About these data: all values are estimated by a machine-learned model of the named method and are neither calculated nor measured. Some random noise has been added.

This section concerns the RhGe/Ge(100) interface with the Be-on-Ge substitution (remark: an idealized interface), whose segregation energy in surrogate r2SCAN is -0.50 eV.
Surrogate HSE06 binding energy (positive if they attract) (between neutral defects) for a defect pair of an interstitial Cr atom and a W vacancy in 2H-Se2W: 4.38 eV.
This section concerns interstitial Pt placed at the ZrSi-on-Ge(100) interface (remark: an idealized interface), whose dopant segregation energy in surrogate r2SCAN is -2.2 eV.
Next is Au on Ge's site next to vanadium on Ge's site in diamond-cubic Ge (Fd-3m), where surrogate HSE06 puts the pairing energy (neutral pair from neutral constituents, energy released on pairing) at about 0.5 eV.
The surrogate r2SCAN prediction for the interface segregation energy (lowest-energy interface site minus semiconductor bulk site) of N at an interstitial site at the interface of a-ScTaO4 on Si(100) (remark: an idealized interface; a learned potential made the glass) is -1.01 eV.
If you need the solute segregation energy (energy with the dopant at its preferred interface site less that with it in the semiconductor) for an interstitial F atom at the plane of contact between ScRh3 (relaxed from COD 2310176) and Si(100) (remark: an idealized interface), surrogate r2SCAN gives -0.8 eV.
The entry for Bi on Sn's site next to interstitial vanadium in rutile SnO2 (P42/mnm) records the surrogate HSE06 Eb (isolated defects minus complex) for neutral pair from neutral constituents as 1.8 eV.
The surrogate r2SCAN functional places the segregation energy per atom (most stable interface position minus a position inside the semiconductor) for one B atom in an interstitial position at the plane of contact between IrO2 and SiGe(100) (remark: an idealized interface) at -5.73 eV.
We consider the F_i defect bound to a single Se4V defect in Si (remark: all defects neutral), for which the surrogate HSE06 incremental interstitial binding energy is about 1.36 eV.
Checked the surrogate r2SCAN work of separation after relaxation for the In(101)/NbSi2(0001) stack with 1.1e15 B atoms per square centimetre between the layers (remark: not checked against measurements) and got 1.01 J/m².
For a system consisting of F on Ge's site next to interstitial Co in zinc-blende SiGe (F-43m, an ordered alloy), the surrogate HSE06 binding energy for neutral defects (energy released on pairing) is about 2.23 eV.
